{"formula": "Zr3Pd2CuNi3", "sg": "P-62m", "xc": "ML-r2SCAN meta-GGA", "intraband plasma frequency [eV]": 3.44}
{"formula": "CaCoGa6", "sg": "P4/mmm", "xc": "ML-r2SCAN meta-GGA", "intraband plasma frequency [eV]": 5.17}
{"formula": "IrHfAg4", "sg": "I41/amd", "xc": "ML-r2SCAN meta-GGA", "intraband plasma frequency [eV]": 4.25}
{"formula": "Mg2MnSi3", "sg": "Fmmm", "xc": "ML-r2SCAN meta-GGA", "intraband plasma frequency [eV]": 3.13}